README: all listed values are machine-learned estimates of what the stated method would give and should not be cited as calculations or measurements. Some random noise has been added.

Property: relaxed work of separation (impurity left on the energetically preferred surface); system: the interface between TiN(001) and ε-TaN-type TaN(10-11) containing Cl at 7.2 atoms per nm² (remark: not checked against measurements); ML-predicted r2SCAN meta-GGA value: 0.3 J/m^2.
For P occupying one Si site at the interface of Pt on SiGe(001) (remark: an idealized interface), we find the ML-predicted r2SCAN meta-GGA dopant segregation energy to be -0.96 eV.
The predicted relaxed separation work for Co(0001) on TiO2-terminated SrTiO3(001) with H at 1/3 monolayer coverage trapped beneath the film (remark: this method failed a lab check: a work of adhesion's change between two substrates), using ML-predicted r2SCAN+rVV10, is 0.9 J/m^2.
The predicted work of adhesion (energy per area to part the interface into relaxed surfaces, leaving the impurity where the energy is lower) for the In(101)/Mo2N(100) stack with 6.0e14 atoms/cm² of Mn between the layers (remark: not checked against measurements), using ML-predicted r2SCAN meta-GGA, is about 2.3 J/m^2.
The short answer is that the ML-predicted r2SCAN meta-GGA segregation energy for substitutional C on the Si site in the interfacial region of NbGe2 (CrSi2 type)/Si(110) (remark: an idealized interface) is about -0.52 eV.
The value we adopt for the ML-predicted HSE06 hybrid DFT E_bind (energy cost of separating the pair) for neutral pair from neutral constituents of the (Ag_Si + Cuᵢ) complex in zinc-blende SiGe (ordered alloy phase) is 1.7 eV.
In this work, the sequential binding energy (energy with which the preformed neutral cluster holds one further neutral interstitial) for diamond-cubic Ge (Fd-3m) containing interstitial S attached to a vacancy decorated with three Be on adjacent substitutional sites at the ML-predicted HSE06 hybrid DFT level is 5.4 eV.
For the binding energy of the complex (neutral defects, positive means attraction) for a substitutional W impurity at the Al site complexed with a substitutional Bi impurity at the La site (W_Al–Bi_La) in rhombohedral LaAlO3, the ML-predicted HSE06 hybrid DFT value is about 0.9 eV.
The predicted attachment energy (one extra neutral interstitial joining a neutral cluster, positive if bound) for one Fe atom in an interstitial position held at the B2V cluster in diamond-cubic Ge (Fd-3m), using ML-predicted HSE06 hybrid DFT, is 4.1 eV.
With ML-predicted r2SCAN meta-GGA, the interface segregation energy (referenced to the dopant inside the semiconductor, negative if the best interface site attracts it) for an interface between Ta2B and Si(111) containing the Zr interstitial (remark: an idealized interface) is -3.3 eV.
In ML-predicted HSE06 hybrid DFT, the binding energy of the complex (neutral defects, energy released on pairing) associated with interstitial Nb adjacent to interstitial S in zincblende SiGe (an ordered alloy) is 0.8 eV.
The entry for the Hf_i defect in the interfacial region of Ga/Si(110) (remark: an idealized interface) records the ML-predicted r2SCAN meta-GGA dopant segregation energy (best interface site relative to the semiconductor interior, negative if the interface is preferred) as about -3.01 eV.
In the ML-predicted r2SCAN+rVV10 description of the In(101)/NiSi(011) junction incorporating 12.1 N atoms per square nanometre (remark: this method has passed no lab check, and failed one on pairs that react), the relaxed work of separation is 1.09 J/m^2.
The binding energy of the complex (> 0 is attractive) for neutral pair from neutral constituents for the Mo$_\text{Sn}$–Ru$_\text{i}$ complex in α-stannous oxide (P4/nmm), according to ML-predicted HSE06 hybrid DFT, is about 3.0 eV.
Note on a cobalt–niobium defect pair (Co_i–Nb_i) in zinc-blende SiGe (F-43m, #216, an ordered alloy): binding energy (positive if they attract) (between neutral defects) with ML-predicted HSE06 hybrid DFT is 1.1 eV.
If you need the segregation energy (negative when the best interface site is more stable than a site inside the semiconductor) for Y2O3 on Si(001) with a substitutional Zn atom at the interface (remark: an idealized interface; a learned potential made the glass), ML-predicted r2SCAN meta-GGA gives about 0.1 eV.
